# A fitted model's guesses for real and hypothetical materials (not simulated directly)

## Mo(110)/N-ended Ti<sub>3</sub>AlN(111) (antiperovskite type)
ML-r²SCAN+rVV10 results
remark: this method failed a lab check
interfacial cleavage energy: 4.7 J/m^2

## Au(001)/ZrSi(210) (FeB type)
ML-r²SCAN+rVV10 results
remark: this method failed a lab check
interfacial cleavage energy: 2.8 J/m^2